# ML estimates (not calculations)

| Crystal | Space group | Case | Method | Remark | Result |
|---|---|---|---|---|---|
| RbHgAuS2 (rubidium mercury gold sulfide) | P2/c, no. 13 | - | ML-PBEsol+U | without LO-TO splitting | highest Γ-point phonon frequency 344 cm^-1 |
| hexagonal CdS (10-10)/orthorhombic SrZnO2 (100), lattice match 2 | - | - | ML-r²SCAN+rVV10 with HSE06 band edges | - | VBO (CdS relative to SrZnO2) -0.2 eV |
| Si0.75Mg0.25O0.6N0.77 glass | - | - | ML-r²SCAN+rVV10 | a learned potential made the glass | density 2.9 g/cm³ |
| La4Rh3 on O-terminated diamond(110) | - | - | ML-r²SCAN with HSE06 band edges | this method failed a lab check | Schottky barrier height for electrons 3.4 eV |
| VW8La4 intermetallic | R-3m, no. 166 | - | ML-r2SCAN meta-GGA | - | B_0 121 GPa |
| solid solution of osmium in tantalum at a temperature of 800 K | - | - | ML-r2SCAN meta-GGA | - | Gibbs energy of GB segregation -0.4 eV |
| DyZr3N2 | P21/c | - | ML-r2SCAN meta-GGA | - | enthalpy of formation -1.3 eV atom⁻¹ |
| Sr2(ClO3)(OH)3 | P-62m | N on O's site | ML-DD-RSH-CAM | further charges may be stable | transition level ε(0/+) measured from the VBM 3.2 eV |
| BaAg3 intermetallic | P63/mmc, no. 194 | - | ML-r2SCAN meta-GGA | - | free-carrier plasma frequency 4.2 eV |
| Ni2B/AlGaN2 (0001) interface | - | - | ML-r2SCAN meta-GGA | - | γ_int 2.0 J m-2 |
| TbNb2Fe2 intermetallic | Immm, no. 71 | (0 1 5) surface | ML-RPBE | - | adsorption energy of atomic sulfur at the GGA-RPBE level -3.1 eV |
| TiSi2 (010) (Cmcm) on monoclinic MgMoO4 (110) | - | - | ML-r²SCAN+rVV10 with HSE06 band edges | this method failed a lab check | Schottky barrier height for electrons 0.8 eV |
| V3Rh/β-Ga2O3 (100) interface | - | - | ML-r²SCAN with HSE06 band edges | this method failed a lab check | Schottky barrier height for electrons 0.2 eV |
| TaRu/GaN (10-10) interface | - | - | ML-r2SCAN meta-GGA | - | γ_int 0.9 J m-2 |
| Sc12Rh6Ga intermetallic | Im-3, no. 204 | - | ML-r2SCAN meta-GGA | - | free-carrier plasma frequency 1.7 eV |
| V2In2Si3F9 | P-1, no. 2 | - | ML-r2SCAN meta-GGA | without LO-TO splitting | highest Γ-point phonon frequency 689 cm^-1 |
| Zn14NiCoO16 | P-43n | - | ML-r²SCAN+U | - | enthalpy of formation -1.6 eV atom⁻¹ |
| amorphous Sb86Y14 oxide | - | - | ML-r2SCAN meta-GGA | a learned potential made the glass | energy of formation -2.0 eV atom⁻¹ |
| AlVO4 | P63mc | - | ML-r2SCAN meta-GGA | - | average electron effective mass 7 m₀ |
| NaAuH3 | P-1 | - | ML-HSE06 hybrid DFT | - | estimated energy band gap 2.4 eV |
| Nb2ScCr2 | I41md | - | ML-r2SCAN meta-GGA | - | free-carrier plasma frequency 3.1 eV |
| P41212 TeO2(101) on F-43m GaAs(110) | - | - | ML-r²SCAN+rVV10 with HSE06 band edges | - | VBO (TeO2 relative to GaAs) -2.4 eV |
| monolayer SnSe on Pd(100) | - | - | ML-r²SCAN+rVV10 | - | rigid work of separation 2.5 J m-2 |
| hexagonal BeO (10-10) deposited on antiferroelectric PbZrO3 (001) | - | - | ML-r²SCAN+rVV10 | this method failed a lab check | work of separation 1.5 J m-2 |
| pyrochlore Gd2Sn2O7 (110)/tetragonal MgF2 (110) | - | - | ML-r²SCAN+rVV10 with HSE06 band edges | 4f levels left out | VBO (Gd2Sn2O7 relative to MgF2) 3.2 eV |
| Al3Si2Ag3As8Se22 | I4/mmm, no. 139 | - | ML-r²SCAN+rVV10 | - | enthalpy of formation -0.3 eV atom⁻¹ |
| tetragonal SrMoO4 (101)/rhombohedral InSe (0001) | - | - | ML-r²SCAN+rVV10 with HSE06 band edges | - | VBO (SrMoO4 relative to InSe) -1.3 eV |
| BeNiO3 (beryllium nickel oxide) | C2/m, no. 12 | neutral V_Be center, Be-rich chemical potentials | ML-r2SCAN meta-GGA | - | E_f 8.0 eV |
| Mg4NiPt5 intermetallic | P4/mmm, no. 123 | - | ML-r2SCAN meta-GGA | - | rigidity modulus 65 GPa |
| Sr7PbZr16O40 (strontium lead zirconium oxide) | Fmm2, no. 42 | - | ML-DD-r²SCANH with spin-orbit coupling | - | estimated energy band gap 5.6 eV |
| SrO–Nb2O5 glass (82.4 mol% SrO, 17.6 mol% Nb2O5) | - | - | ML-r²SCAN with HSE06's shift | a learned potential made the glass; this method failed a lab check | estimated Tauc optical gap 4.6 eV |
| RaIn2O(BO3)2 | R32, no. 155 | (0001) surface, from the bulk band edges | ML-r2SCAN meta-GGA | - | valence band maximum below the vacuum level 4.5 eV |